Task: estimate the ML-HSE06 + spin-orbit coupling result for the GaAs0.125P0.875/Al0.3125Ga0.6875As heterojunction, pseudomorphic on GaAs(001) (remark: this method failed a lab check).
Answer: hole barrier from the first layer into the second -0.06 eV

Task: estimate the ML model of the study of adsorption in HSE06+D4 (starting from r²SCAN's structures) result for a (1 0 0) slab of Mg-Pd-In compound MgPd2In3 in Fd-3m, cubic.
Answer: adsorption energy of C by HSE06+D4 4.24 eV

Task: estimate the ML-r²SCAN+rVV10 result for amorphous Te69Bi21Mn10 oxide (remark: a learned potential made the glass).
Answer: density 6.12 g/cm³

Q: What does ML-hybrid DFT (HSE06) give for Ca2HfO2S2 in I4/mmm, tetragonal?
A: The predicted band gap is 3.67 eV.